Estimates only: a machine-learned model predicted what each named method would give, and no value below is a calculation or measurement. Some random noise has been added.

Property: neutral binding energy (referenced to the two isolated neutral defects, positive if pairing is favoured); system: a substitutional Co atom as a nearest neighbour of the Se_Si substitutional defect in silicon; surrogate HSE06 value: 1.9 eV.
The surrogate r2SCAN segregation energy (dopant energy at the best interface site minus that inside the semiconductor) for Sr (fcc) on Si(001) with the Bi_Si substitutional defect at the interface (remark: an idealized interface) is -1.7 eV.
The predicted energy of segregation (dopant at the optimal interface site minus dopant in the semiconductor) for C on a host lattice site at the interface of Si(111) with an overlayer of In (remark: an idealized interface), using surrogate r2SCAN, is about -0.4 eV.
Modelling substitutional Mg where CoSi2 meets SiGe(110) (remark: an idealized interface) with surrogate r2SCAN, one finds that the bulk-to-interface segregation energy is -1.3 eV.
If you need the relaxed interfacial work of separation for a layer of Al(001) on a substrate of TiSi2(001) (C49 structure) with Zr at an areal density of 3.2 nm^-2 sandwiched between them (remark: not checked against measurements), surrogate r2SCAN gives 2.8 J/m2.
For θ-Al2O3 with Hf substituting for Al sitting right next to Br on the O sublattice (remark: all defects neutral), the surrogate HSE06 defect-defect binding energy is 0.34 eV.
Surrogate r2SCAN work of adhesion (energy per area to part the interface into relaxed surfaces, leaving the impurity where the energy is lower) for Co(0001) in contact with TiC(110) (rock salt structure) across an interface containing an amount of H equivalent to 3/4 ML (remark: not checked against measurements): 2.8 J/m2.
Next is Ba occupying one In site adjacent to substitutional Li on the In site in zinc-blende InP, where surrogate HSE06 puts the binding energy (drop in energy from two distant neutral defects to one neutral pair) at 0.7 eV.
The surrogate r2SCAN+rVV10 value of the work of separation (relaxed, with the impurity staying on whichever surface gives the lower energy) for the interface between Mo(110) and anti-anatase-type Mo2N(001) containing 2/3 ML of F (remark: this method has passed no lab check, and failed one on pairs that react) is about 1.6 J/m².
The binding energy for the 1NN complex of interstitial Ni with one Cr atom in place of a host Ge atom in rutile GeO2 (remark: all defects neutral), according to surrogate HSE06, is 3.27 eV.
Evaluating the neutral complex binding energy for one vanadium atom in an interstitial position and an extra Ti atom between lattice sites side by side in GeO2 (P3121) with surrogate HSE06 gives about 0.27 eV.
Surrogate r2SCAN puts the interfacial work of separation (both surfaces relaxed, impurity retained by the one that binds it more strongly) for an overlayer of CuAu(101) on TiSi2(111) (C54 structure) with C at 3.0 atoms per nm² at the buried interface (remark: not checked against measurements) at about 1.7 J/m².
For Ga2O3 (C2/m) with one Al atom in an interstitial position sitting right next to the Al_Ga substitutional defect, the association energy (energy released on pairing, with all species neutral) expected from surrogate HSE06 is 1.13 eV.
Within the surrogate HSE06 approximation, the sequential binding energy (energy with which the preformed neutral cluster holds one further neutral interstitial) for the defect in Si (Fd-3m) made by adding an extra Pd atom between lattice sites to the N4V cluster takes the value 0.74 eV.
With the surrogate r2SCAN functional, the relaxed separation work (lower of the values for leaving the impurity on the film or on the substrate) for the Ni(111)/baddeleyite-type ZrO2(111) interface with S at an areal density of 10.1 nm^-2 (remark: not checked against measurements) works out to 0.0 J/m2.
Using surrogate HSE06, we find that the total complex binding energy (summed formation energies of the neutral constituents minus that of the neutral cluster) for the vacancy-centred Al3TeV cluster in silicon is about 6.2 eV.
The surrogate r2SCAN+rVV10 data give the work of adhesion (energy per area to part the interface into relaxed surfaces, leaving the impurity where the energy is lower) for a layer of Cu(001) on a substrate of TaN-ended ε-Fe2N-type Ta2N(-12-11) with 3/4 ML of C sandwiched between them (remark: this method has passed no lab check, and failed one on pairs that react) as about 2.1 J/m².
System: Ru at an interstitial site adjacent to the F-on-Ge substitution in germanium; functional: surrogate HSE06; neutral-state binding energy: 2.75 eV.
